Estimated by a model fitted to DFT

formula & space group & case & method & remark & result \\
\hline
3C-silicon carbide & #216 & migration of the titanium interstitial, charge state +2 & ML-r2SCAN meta-GGA & - & migration barrier 2.68 eV \\
bixbyite In2O3 & Ia-3 & W on In's site next to interstitial Cu & estimated HSE06 hybrid DFT & shallow levels aren't counted & E(+5/+4) - E_VBM 0.52 eV \\
wurtzite GaN & P63mc & Cd on Ga's site next to Hf on Ga's site & ML-predicted HSE06 hybrid DFT & - & binding energy of the complex for Cd_Ga[-1] + Hf_Ga[+1] -> (Cd_Ga–Hf_Ga)[0] (energy cost of separating the pair) 0.56 eV \\
hafnon (hafnium silicate) & - & defect pair of lanthanum incorporated on the hafnium sublattice and tantalum incorporated on the silicon sublattice & ML-HSE06 hybrid DFT & - & binding energy of the complex for La_Hf[-1] + Ta_Si[0] -> (La_Hf–Ta_Si)[-1] (energy cost of separating the pair) 0.25 eV \\